Estimates from a network trained on simulations for possibly hypothetical materials (not simulated directly):

compound  space group  method  result
NaO4PRb2  Pnma, No. 62  ML-r²SCAN  electronic permittivity 2.4
Li3RbSe2  C2/m, No. 12  ML-r²SCAN  electronic permittivity by r2SCAN 3.7